Compound  Space group  Theory  Result
CdBe5I12  I222  ML-r²SCAN  Young modulus 11.6 GPa
Mn9Co7  Pm-3m  ML-r²SCAN  mean atomic volume 11.8 Å3/atom